Formula & Method & Work of adhesion W_adh for rigid separation [J/m^2] \\
\hline
1L MoSe2/WSi2(110) & ML-r2SCAN+rVV10 & 0.84 \\
1L Bi2Te3/PtTe2 & ML-r2SCAN+rVV10 & 0.28 \\
1L PdS2/RuAl(110) & ML-r2SCAN+rVV10 & 2.84 \\
1L h-BN/Ti(0001) & ML-r2SCAN+rVV10 & 1.81 \\
monolayer WS2 on TiSe2 & ML-r2SCAN+rVV10 & 0.28 \\
1L SnO/HfN(100) & ML-r2SCAN+rVV10 & 1.18 \\
1L Bi2Te3/ZrC(100) & ML-r2SCAN+rVV10 & 0.51 \\
monolayer Bi2Se3 on Au(100) & ML-r2SCAN+rVV10 & 0.76 \\
monolayer Sb2Te3 on Ta(110) & ML-r2SCAN+rVV10 & 4.02 \\
1L InSe/Rh(111) & ML-r2SCAN+rVV10 & 1.19 \\
1L Bi2Se3/TaC(100) & ML-r2SCAN+rVV10 & 0.73 \\
monolayer GeS on Mo(111) & ML-r2SCAN+rVV10 & 4.55 \\
1L GeSe/Ni(100) & ML-r2SCAN+rVV10 & 3.47 \\
1L HfS2/As(01-12) & ML-r2SCAN+rVV10 & 0.34 \\
1L BiOI/VN(100) & ML-r2SCAN+rVV10 & 0.39 \\
1L SnSe/VSe2 & ML-r2SCAN+rVV10 & 0.40 \\